Rough figures, taken from calculations and perturbed at random.

The table lists the approximate r²SCAN upper bound on the migration barrier in the (2 0 1̄) plane for vanadium diffusing interstitially in θ-Al₂O₃ (doubly positive, unpaired electrons: 3) (remark: r2SCAN's barrier changed by +0.36 eV from the smaller supercell to the larger, so it may not be converged in the cell's size; By the program's test, r2SCAN's top is a crossing of two electronic states, and not a smooth saddle) as 1.58 eV.
Evaluating the upper limit on E_mig for 3D diffusion for copper diffusing interstitially in polar orthorhombic HfO₂ (singly positive) with approximate r²SCAN gives about 2.51 eV.
Checked the approximate r²SCAN upper limit on E_mig for 3D diffusion for N migration by the vacancy mechanism in HfO2 (Pca21, polar orthorhombic, on O's site, paired with a vacancy of O, charge -1) (remark: The program warned of excitonic_instability at the lowest form or on the highest hop, so an electronic state may not be the lowest; At the highest saddle the closed shell isn't the lowest electronic state; If the spin changes on the way, to 2 unpaired electrons, the barrier in HSE06 could be as low as 3.03 eV) and got about 3.38 eV.
Going by approximate r²SCAN, the upper limit on E_mig for 3D diffusion for nitrogen diffusing interstitially in hcp Co should be about 1.3 eV.
This section concerns diffusion of the S(Si)-v(Si) complex in 4H-SiC (doubly negative), whose upper limit on E_mig for 3D diffusion in approximate r²SCAN is about 5.64 eV.
For the upper limit on E_mig for 3D diffusion for zinc diffusing interstitially in tetragonal SnO (net charge 0), the approximate r²SCAN value is about 0.7 eV.
